Neither calculated nor measured, every value below is a machine-learned model's estimate of what the named method would find. Some random noise has been added.

[surrogate r2SCAN+rVV10] The relaxed separation energy per unit area for a film of Ta(110) on MgAl2O4(001) (spinel structure) with a sheet density of 4.6e14 N atoms per cm² at the interface (remark: this method failed a lab check: a work of adhesion's change between two substrates) is about 0.6 J/m2.
For Co(0001) bonded to wolframite-type MgWO4(010) with Cr at 1/2 monolayer coverage in between (remark: this method failed a lab check: a work of adhesion's change between two substrates), surrogate r2SCAN+rVV10 gives the separation energy per unit area (after relaxation, impurity kept on the side that minimizes the energy) as 1.8 J/m².
The short answer is that the surrogate r2SCAN+rVV10 relaxed separation work (lower of the values for leaving the impurity on the film or on the substrate) for Pt(001)/C54-type TiSi2(001) with N at 10.2 atoms per nm² between film and substrate (remark: this method has passed no lab check, and failed one on pairs that react) is 2.68 J/m².
Property: impurity-modified work of separation; system: an overlayer of Pd(111) on HfO2(210) (polar orthorhombic hafnia structure) with F at 0.94 monolayer coverage at the buried interface (remark: not checked against measurements); surrogate r2SCAN value: about 1.2 J/m2.
